Machine-learning estimates, not calculations

Crystal; Theory; Remark; Work of separation [J/m²]
D8m W₅Si₃(110) on cubic Mo₃Si(110); estimated r2SCAN+rVV10; -; 5.2
tetragonal VNi₃(101) on tetragonal TiH₂(101); estimated r2SCAN+rVV10; -; 3.4
hexagonal Ti₂InN(101̄0) on TiO₂(100) (P4₂/mnm); estimated r2SCAN+rVV10; this method failed a lab check: work of separation; 1.5
hexagonal AuSn(0001) on chalcopyrite AgAlTe₂(101); estimated r2SCAN+rVV10; this method failed a lab check: work of separation; 1.1
orthorhombic Pd₃Te₂(110) on H-phase Ti₂AlN(0001); estimated r2SCAN+rVV10; -; 4
Fdd2 Au2O3(110) on P21/c ZnAs2(100); estimated r2SCAN+rVV10; -; 2.7
Pm-3n Mo3Si(100) on Pbcn W2C(111); estimated r2SCAN+rVV10; -; 5
cubic MgSe₂(110) on cubic Si(110); estimated r2SCAN+rVV10; -; 1.8